{"compound": "orthorhombic Ta4BiRh10W", "space_group": "#55", "method": "ML-r²SCAN", "plasma energy ħω_p [eV]": 2.75}
{"compound": "tetragonal Sc2MgGaY", "space_group": "#123", "method": "ML-r²SCAN", "plasma energy ħω_p [eV]": 2.39}
{"compound": "monoclinic Zr2LaIn2Bi4", "space_group": "#12", "method": "ML-r2SCAN+rVV10", "plasma energy ħω_p [eV]": 3.19}
{"compound": "Pt4Ag2Si7", "space_group": "R3m", "method": "ML-r²SCAN", "plasma energy ħω_p [eV]": 3.80}
{"compound": "cubic CaYTeSe", "space_group": "#216", "method": "ML-r2SCAN+rVV10", "plasma energy ħω_p [eV]": 3.99}
{"compound": "Ba4Sr5Ca2", "space_group": "C2/m", "method": "ML-r2SCAN, from the Fermi surface", "direction-averaged plasma frequency [eV]": 1.36}
{"compound": "orthorhombic Ag2Ir3Ge", "space_group": "#65", "method": "ML-r²SCAN", "plasma energy ħω_p [eV]": 5.46}
{"compound": "tetragonal MgHfRh2", "space_group": "#123", "method": "ML-r²SCAN", "plasma energy ħω_p [eV]": 3.27}